# A fitted model's guesses

When Sc6InBiO12 (C2/c) is calculated with ML-r²SCAN, the vib. free energy (50 K) is 63 meV per atom.

We ran ML-r²SCAN on Ba2MnMg2As2O2 (I4/mmm) and found that its vib. free energy (50 K) is 36 meV per atom.